1. In0.3125Ga0.6875P/AlAs0.875P0.125 on GaAs(110): ML-HSE06 with spin–orbit coupling (remark: this method failed a lab check) conduction band lineup (AlAs₀.₈₇₅P₀.₁₂₅ measured from In₀.₃₁₂₅Ga₀.₆₈₇₅P) -0.1 eV
2. In0.1875Al0.125Ga0.6875As0.75P0.25/AlP on AlP0.9375Sb0.0625(001): ML-HSE06 with spin–orbit coupling (remark: this method failed a lab check) conduction band lineup (AlP measured from In₀.₁₈₇₅Al₀.₁₂₅Ga₀.₆₈₇₅As₀.₇₅P₀.₂₅) -0.5 eV
3. GaP₀.₇₅As₀.₂₅/In₀.₅Al₀.₃₇₅Ga₀.₁₂₅P heterojunction on a (001) GaAs substrate: ML-HSE06 with spin–orbit coupling (remark: this method failed a lab check) conduction band lineup (In₀.₅Al₀.₃₇₅Ga₀.₁₂₅P measured from GaAs₀.₂₅P₀.₇₅) 0.1 eV
4. InP/In₀.₄₃₇₅Al₀.₄₃₇₅Ga₀.₁₂₅As heterojunction on a (110) InP substrate: ML-HSE06 with spin–orbit coupling (remark: this method failed a lab check) conduction band lineup (In₀.₄₃₇₅Al₀.₄₃₇₅Ga₀.₁₂₅As measured from InP) 0.1 eV